Machine-learning estimates, not calculations

Task: estimate the estimated r2SCAN+rVV10 result for Pm-3m VIr3(110) on Pm-3m Ba3SnO(110).
Answer: ideal work of separation 2.1 J m⁻²

Q: What does estimated r2SCAN+rVV10 give for hexagonal SrPd5(10-10) on rhombohedral CdCN2(01-12) (remark: this method failed a lab check: work of separation)?
A: The ideal work of separation is 1.1 J m⁻².

Task: estimate the estimated r2SCAN+rVV10 result for fcc Ag(110) on tetragonal BaNb4O6(100).
Answer: ideal work of separation 1.8 J m⁻²

Q: What does estimated r2SCAN+rVV10 give for cubic BaO(100) on orthorhombic perovskite NaMgF3(101)?
A: The ideal work of separation is 1.5 J m⁻².

Task: estimate the estimated r2SCAN+rVV10 result for β-Ta2N(0001) on fcc Cu(110).
Answer: ideal work of separation 4.3 J m⁻²

Q: What does estimated r2SCAN+rVV10 give for Ti(0001) on a NiSi(210) (MnP structure) substrate (remark: this method has passed no lab check, and failed one on pairs that react)?
A: The ideal work of separation is 4.4 J m⁻².

Task: estimate the estimated r2SCAN+rVV10 result for cubic TmAu(100) on cubic BaSnO3(110) (remark: this method failed a lab check: work of separation).
Answer: ideal work of separation 3.5 J m⁻²

Q: What does estimated r2SCAN+rVV10 give for L12 CuAu3(100) on tetragonal KGa3(112) (remark: this method failed a lab check: work of separation)?
A: The ideal work of separation is 2.1 J m⁻².

Task: estimate the estimated r2SCAN+rVV10 result for Pm-3m ZrIr3(100) on I213 Hg3S2Cl2(100) (remark: this method failed a lab check: work of separation).
Answer: ideal work of separation 3 J m⁻²

Q: What does estimated r2SCAN+rVV10 give for Fm-3m Cu(111) on Immm Na2PtO2(010) (remark: this method failed a lab check: work of separation)?
A: The ideal work of separation is 1.4 J m⁻².

Task: estimate the estimated r2SCAN+rVV10 result for hexagonal Ti(0001) on rhombohedral InF3(0001) (remark: this method failed a lab check: work of separation).
Answer: ideal work of separation 4.3 J m⁻²

Q: What does estimated r2SCAN+rVV10 give for Fd-3m MgAl2O4(100) on Pnnm FeSe2(101)?
A: The ideal work of separation is 1.4 J m⁻².

Task: estimate the estimated r2SCAN+rVV10 result for tetragonal Hf5Te4(110) on rock-salt LiI(100) (remark: this method failed a lab check: work of separation).
Answer: ideal work of separation 0.4 J m⁻²

Q: What does estimated r2SCAN+rVV10 give for Fd-3m Fe3O4(111) on I4/mmm Ba2ZrO4(001) (remark: this method failed a lab check: work of separation)?
A: The ideal work of separation is 1.3 J m⁻².

Task: estimate the estimated r2SCAN+rVV10 result for tetragonal TiAlN2(001) [rock salt (100)] on rhombohedral Ti8C5(01-12).
Answer: ideal work of separation 4.9 J m⁻²

Q: What does estimated r2SCAN+rVV10 give for Ir(111) on a KMgF3(110) (cubic perovskite structure) substrate (remark: this method failed a lab check: a work of adhesion's change between two substrates)?
A: The ideal work of separation is 0.5 J m⁻².